# A fitted model's guesses for real and hypothetical materials

## In4C4PH12BrF12 in F-43m, No. 216
ML-GW (G0W0@HSE06) results
estimated band-gap energy: 3.65 eV